According to ML-DFT-PBEsol, the platinum gallium boride Pt$_{3}$GaB in R32 has a resistivity at 300 K of 49 μΩ cm.